{"formula": "SiCaON glass (23.8 at.% Si, 18.7 at.% Ca, 40.3 at.% O and 17.3 at.% N)", "xc": "ML-DFT-r2SCAN", "remark": "a learned potential made the glass", "static k value": 10.0}
{"formula": "amorphous Ca34La34Hf17Si15 oxide", "xc": "ML-DFT-r2SCAN", "remark": "a learned potential made the glass", "static k value": 17.4}
{"formula": "amorphous Sb59Al41 oxynitride with 48% N", "xc": "ML-DFT-r2SCAN", "remark": "a learned potential made the glass", "static k value": 18.2}
{"formula": "YSiZrON glass (26.8 at.% Y, 7.7 at.% Si, 3.8 at.% Zr, 58.6 at.% O and 3.1 at.% N)", "xc": "ML-DFT-r2SCAN", "remark": "a learned potential made the glass", "static k value": 16.6}